According to ML-r²SCAN+rVV10, amorphous W74Si23Y3 oxynitride with 50% N (remark: a learned potential made the glass) has a tensile modulus of 115 GPa.
At the ML-r²SCAN level, amorphous Ge20Si21Se30Te29 (remark: a learned potential made the glass) shows a static dielectric constant of 12.1.
According to ML-r²SCAN+rVV10, a cubic BaTe(100)/scheelite-type CaZnF4(101) junction (remark: this method failed a lab check) has a work of separation per unit area of 0.93 J/m2.
At the ML-r²SCAN level, Ga2Pd [No. 205] shows a room-temperature resistivity of 18.9 micro-ohm cm.
According to ML-r²SCAN with HSE06's shift, amorphous Ga32Si25Hf23Y20 oxynitride with 50% N (remark: a learned potential made the glass; this method failed a lab check) has an estimated optical band gap (Tauc) of 3.69 eV.
According to ML-HSE06 with spin–orbit coupling, the junction between AlAs1−xSbx (x = 0.625) and InxGa1−xAs (x = 0.3125) (substrate: In0.75Al0.25As(001)) (remark: this method failed a lab check) has a barrier height for electrons going from AlAs0.375Sb0.625 to In0.3125Ga0.6875As of -0.98 eV.
At the ML-r²SCAN+rVV10 level, ZrBi2O5 [No. 86] shows a valence-band hole effective mass of 2.20 m₀.
According to ML-r²SCAN+rVV10 with HSE06 band edges, M'-type GdTaO4(010) on a cubic ZnSe(100) substrate (remark: 4f levels left out) has a barrier height for holes going from GdTaO4 to ZnSe of -3.39 eV.
At the ML-r²SCAN+rVV10 level, Zr(0001) on Si3N4(10−10) (β-silicon nitride structure) (remark: this method failed a lab check) shows an interface separation energy of 3.86 J/m2.
At the ML-r²SCAN with HSE06 band edges level, Bi on Zn's site in Ca2ZnN2 [I4/mmm] (remark: further charges may be stable) shows an acceptor level (0/−1) above Ev of 1.24 eV.
At the ML-r²SCAN level, Hg(HF2)2 [Fddd] shows a shear modulus G of 13.9 GPa.
According to ML-r²SCAN+rVV10 with HSE06 band edges, hexagonal Re(0001)/hexagonal YCuO2(11-20) (remark: this method failed a lab check) has an electron Schottky barrier of 1.81 eV.
According to ML-r²SCAN, YAlB2O6 [No. 139] has a valence-band hole effective mass of 2.26 m₀.
At the ML-r²SCAN level, Hf3Ca3Na2O10 [No. 14] shows a K0 of 119 GPa.
According to ML-HSE, C26H40FeN2O2 [No. 2] has an estimated bandgap energy of 4.15 eV.
At the ML-r²SCAN level, InYS9O30 [No. 2] shows a me* of 3.4 m₀.